Calculated results with some random noise added

With approximate HSE06, we obtain for Al on Zr's site next to Si on Hf's site in HfZrO4 (Pc) (an ordered alloy) (remark: some electrons of Al_Zr–Si_Hf(-2) may be the host's own) a binding energy of the complex for (Al_Zr-Si_Hf) (q = -2) formed from Al_Zr (q = -1) + Si_Hf (q = -1) (energy released on pairing) of 0.35 eV.
Calculations on a defect pair of F replacing O and N replacing O in wurtzite ZnO with approximate HSE06 yield a binding energy of the complex for (F_O-N_O) (q = 0) formed from F_O (q = +1) + N_O (q = -1) (energy released on pairing) of 0.53 eV.
Calculations on a defect pair of Cu replacing Ga and Sn replacing Ga in zinc-blende GaAs with approximate HSE06 yield a binding energy of the complex for (Cu_Ga-Sn_Ga) (q = -1) formed from Cu_Ga (q = -2) + Sn_Ga (q = +1) (energy released on pairing) of 0.5 eV.
Calculations on a defect pair of Ga replacing Si and O in an interstitial position in 4H-SiC (P63mc) with approximate HSE06 yield a binding energy of the complex for p-type limit, E_F = E_v (energy released on pairing) of 1.47 eV.
Calculations on a defect pair of Si replacing Ga and a vacant Ga site in monoclinic Ga2O3 with approximate HSE06 (remark: Si_Ga–v_Ga(+2) can rearrange into a lower defect; the host may rearrange around Si_Ga–v_Ga(+2); Si_Ga–v_Ga can rearrange into a lower defect; v_Ga(+1) can rearrange into a lower defect; the host may rearrange around v_Ga(+1); v_Ga can rearrange into a lower defect) yield a binding energy of the complex for (Si_Ga-Va_Ga) (q = +2) formed from Si_Ga (q = +1) + Va_Ga (q = +1) (energy released on pairing) of 0.05 eV.
Calculations on F on O's site next to Sn on Hf's site in monoclinic HfO2 (P21/c) with approximate HSE06 yield a binding energy of the complex for Fermi level at the host's own trapped hole's level (energy released on pairing) of 0.46 eV.
Calculations on a defect pair of F replacing O and a vacant O site in A-La2O3 with approximate HSE06 (remark: a level of F_O(0) may be missing) yield a binding energy of the complex for neutral defects (energy released on pairing) of 0.28 eV.
Calculations on a defect pair of Ga replacing Si and Sn replacing Ge in zinc-blende SiGe (an ordered alloy) with approximate HSE06 (remark: Sn_Ge(0) can rearrange into a lower defect) yield a binding energy of the complex for (Ga_Si-Sn_Ge) (q = -1) formed from Ga_Si (q = -1) + Sn_Ge (q = 0) (energy released on pairing) of 0.02 eV.
With approximate HSE06, we obtain for a defect pair of Mg replacing Zr and N replacing O in monoclinic ZrO2 (P21/c) a binding energy of the complex for (Mg_Zr-N_O) (q = -3) formed from Mg_Zr (q = -2) + N_O (q = -1) (energy released on pairing) of -0.9 eV.
With approximate HSE06, we obtain for a defect pair of C replacing O and Y replacing Al in alpha-Al2O3 a binding energy of the complex for (C_O-Y_Al) (q = -1) formed from C_O (q = -1) + Y_Al (q = 0) (energy released on pairing) of 0.16 eV.
With approximate HSE06, we obtain for a defect pair of N replacing S and Ta replacing Mo in molybdenite (MoS2) (P63/mmc) a binding energy of the complex for neutral defects (energy released on pairing) of 0.79 eV.
Calculations on a defect pair of an As substitutional and a Te substitutional in diamond cubic Si with approximate HSE06 yield a binding energy of the complex for neutral defects (energy released on pairing) of 0.69 eV.
Calculations on a defect pair of O replacing N and Si replacing B in h-BN (P63/mmc) with approximate HSE06 (remark: O_N–Si_B(-2) may not be converged) yield a binding energy of the complex for (O_N-Si_B) (q = -2) formed from O_N (q = -1) + Si_B (q = -1) (energy released on pairing) of 1.75 eV.
Calculations on a defect pair of Ca replacing Al and Sc replacing Al in w-AlN with approximate HSE06 yield a binding energy of the complex for p-type limit, E_F = E_v (energy released on pairing) of -0.24 eV.
Calculations on P on In's site next to Si on In's site in zinc-blende InP (F-43m) with approximate HSE06 yield a binding energy of the complex for n-type limit, E_F = E_c (energy released on pairing) of 0.48 eV.
Calculations on Al on In's site next to Al on In's site in bixbyite In2O3 (Ia-3) with approximate HSE06 yield a binding energy of the complex for Fermi level at the host's own trapped hole's level (energy released on pairing) of -0.16 eV.
With approximate HSE06, we obtain for a defect pair of Na replacing Sn and Y replacing Sn in alpha-SnO (P4/nmm) a binding energy of the complex for (Na_Sn-Y_Sn) (q = 0) formed from Na_Sn (q = -1) + Y_Sn (q = +1) (energy released on pairing) of -0.56 eV.
With approximate HSE06, we obtain for a defect pair of Hf replacing Si and a vacant N site in beta-Si3N4 a binding energy of the complex for (Hf_Si-Va_N) (q = -1) formed from Hf_Si (q = 0) + Va_N (q = -1) (energy released on pairing) of 2.06 eV.
With approximate HSE06, we obtain for interstitial C next to interstitial C in C (Fd-3m) a binding energy of the complex for (C_i-C_i) (q = +1) formed from C_i (q = 0) + C_i (q = +1) (energy released on pairing) of 6.07 eV.
With approximate HSE06, we obtain for a defect pair of O replacing As and a vacant As site in zinc-blende AlAs (F-43m) (remark: the host may rearrange around O_As–v_As(0); O_As–v_As can rearrange into a lower defect) a binding energy of the complex for neutral defects (energy released on pairing) of 2.13 eV.
With approximate HSE06, we obtain for a defect pair of N replacing O and Y replacing Hf in HfSiO4 (I41/amd) (remark: N_O–Y_Hf(+4) may not be converged; the host may rearrange around N_O–Y_Hf(+4); N_O(+5) may not be converged; the host may rearrange around N_O(+5)) a binding energy of the complex for p-type limit, E_F = E_v (energy released on pairing) of 1.34 eV.
Calculations on a defect pair of Li replacing Zn and Li replacing Zn in InGaZnO4 (P2/m) (an ordered alloy) with approximate HSE06 (remark: the host may rearrange around Li_Zn–Li_Zn(+1); a lower state of Li_Zn–Li_Zn(+1) may be missing) yield a binding energy of the complex for (Li_Zn-Li_Zn) (q = +1) formed from Li_Zn (q = 0) + Li_Zn (q = +1) (energy released on pairing) of 0.46 eV.
With approximate HSE06, we obtain for a defect pair of As replacing Si and F in an interstitial position in alpha-quartz SiO2 (remark: F_i can rearrange into a lower defect) a binding energy of the complex for (As_Si-F_i) (q = +1) formed from As_Si (q = +1) + F_i (q = 0) (energy released on pairing) of 0.3 eV.
Calculations on F on O's site next to a vacancy of Ti in tetragonal SrTiO3 (I4/mcm) with approximate HSE06 (remark: sensitive to the host's soft mode; the perfect host can distort, which the reference lacks; the host may rearrange around F_O–v_Ti(+1); F_O–v_Ti can rearrange into a lower defect; the host may rearrange around v_Ti(0); v_Ti can rearrange into a lower defect) yield a binding energy of the complex for (F_O-Va_Ti) (q = +1) formed from F_O (q = +1) + Va_Ti (q = 0) (energy released on pairing) of 0.61 eV.
With approximate HSE06, we obtain for a defect pair of In replacing Ga and P replacing N in wurtzite GaN (P63mc) a binding energy of the complex for (In_Ga-P_N) (q = +2) formed from In_Ga (q = 0) + P_N (q = +1) + h⁺ (energy released on pairing) of 0.08 eV.
Calculations on a defect pair of F replacing O and Ga replacing Ge in rutile GeO2 with approximate HSE06 yield a binding energy of the complex for neutral defects (energy released on pairing) of 4.21 eV.
Calculations on a defect pair of Si replacing As and a vacant B site in c-BAs with approximate HSE06 yield a binding energy of the complex for (Si_As-Va_B) (q = 0) formed from Si_As (q = -1) + Va_B (q = 0) + h⁺ (energy released on pairing) of 1.14 eV.
Calculations on a defect pair of P replacing Te and H in an interstitial position in ZnTe (F-43m) with approximate HSE06 yield a binding energy of the complex for (P_Te-H_i) (q = 0) formed from P_Te (q = -1) + H_i (q = +1) (energy released on pairing) of 1.16 eV.
With approximate HSE06, we obtain for a defect pair of H in an interstitial position and H in an interstitial position in sinoite (Si2N2O) a binding energy of the complex for neutral defects (energy released on pairing) of 4.43 eV.
Calculations on a defect pair of Al replacing Sn and Sb replacing Sn in rutile SnO2 with approximate HSE06 yield a binding energy of the complex for (Al_Sn-Sb_Sn) (q = +1) formed from Al_Sn (q = 0) + Sb_Sn (q = +1) (energy released on pairing) of 0.04 eV.